Estimates for ideal, clean interfaces

Pm-3m TmIn3(110) on Fm-3m La(111) by ML-r2SCAN+rVV10 -> work of separation W$_{sep}$ 2.18 J/m2